Surrogate-model predictions

ML-predicted r2SCAN+rVV10 gives Pm-3m PrMg(100) on Cmcm Zr3AlN(010) a work of separation of 2.46 J/m².

ML-predicted r2SCAN+rVV10 gives hexagonal Hf$_{5}$Si$_{3}$(10$\bar{1}$0) with a Cu3Au-type VIr$_{3}$(100) overlayer a work of separation of 5.96 J/m².

ML-predicted r2SCAN+rVV10 predicts that the interface between La(001) and B-terminated aluminium diboride-structured ScB$_{2}$(0001) (remark: this method has passed no lab check, and failed one on pairs that react) has a work of separation of 4.42 J/m².

ML-predicted r2SCAN+rVV10 predicts that rhombohedral RbHoO$_{2}$(10$\bar{1}$4) with a ferroelectric orthorhombic HfO$_{2}$(110) overlayer has a work of separation of 1.78 J/m².